Estimates, from a fitted model

# ML-estimated volume modulus [GPa]; ML-estimated volume per atom [Å³ per atom]; ML-estimated melting temperature T_m [kelvin]; ML-estimated heat conductivity [W m⁻¹ K⁻¹]
thulium(III) hydride (P$\bar{3}$c1): 90 9.12 1374 6.9
Mn$_8$H$_3$O$_{10}$: 111 10.11 1523 4.18
Eu$_6$Mn$_{23}$ (Fm$\bar{3}$m): 61 17.92 1317 3.79
AlPd$_2$Co (Fm$\bar{3}$m): 172 13.65 1555 53
Cs$_{0.5}$Rb$_{0.5}$TeO$_3$F: 30.7 18.24 940 1.32
EuRh$_2$Sn$_2$: 86 21.1 1555 16.9
Eu$_2$AlFeO$_6$: 183 11.16 1996 5.2
TbCl2H: 35.1 20.6 996 2.92
Ti$_{0.95}$Ce$_{0.05}$B$_{1.97}$: 242 8.87 3359 83
Ag2Se0.9S0.1: 63 20.3 1057 0.255
Al$_5$H$_9$: 26.4 11.42 567 19.2
Li0.95Na0.05TaO3: 140 10.67 1791 4.09
IOY: 37.8 24.0 1705 3.53
Ca5Sm8Mn4O21: 130 13.61 2045 2.30
VCrS4: 44.2 17.39 1266 5.4
Ru$_{0.46}$Rh$_{0.54}$: 289 13.61 2196 96
Zn$_{1.728}$Co$_{0.192}$Ti$_{1.04}$O$_4$: 169 10.80 1607 2.44
Eu$_2$RhGe$_3$: 69 22.6 1449 3.74
HfGe$_4$: 108 18.07 1187 14.4
TbB2Sn3: 89 18.60 1362 19.7
Ni$_2$W$_3$C$_{0.36}$N$_{0.64}$: 370 12.13 1989 14.2
CaW$_{0.96}$Mo$_{0.04}$O$_4$: 83 12.95 1717 3.22
ZrAlCu2 (Fm-3m): 125 14.94 1488 38.4
BaLi$_{1.05}$Cd$_{11.95}$: 45.1 23.0 763 28.7
CrSeO4: 65 12.40 1241 4.90
Rb2SiAs2: 19.9 32.0 1020 1.35
cubic potassium calcium trifluoride: 50 16.84 1412 4.36
CaLiF3: 75 11.06 1180 3.76
Cs$_2$NiAs$_2$: 20.7 32.1 1026 0.98
W$_{0.8}$Ru$_{0.2}$C: 382 10.26 2809 29.1
AuH: 59 11.77 616 10.5
HfAl$_2$O$_5$: 182 10.72 2266 7.4